Estimates, from a fitted model

Each compound, then its ML-estimated Debye temperature [K]
Cr1.95Fe0.05GeC | 480
Ta2V0.7Si3.3 | 470
NaNb3Gd4O12 | 430
Pb0.4Ca0.6O | 330
Rh2ZrP4 | 410
Li3Zn2TaO6 | 470
TaSe1.62O0.38 | 190
ZnCa2Sb2 | 260
BaGeO | 260
SnAlSc (#216) | 360
Ru2YAs2 | 320
ReIn | 290
Pb0.9Sr0.1Te | 170
Lu0.3Sc0.7MnSi | 430
Os3HoC2 | 340
Ti2In6PtO9 | 360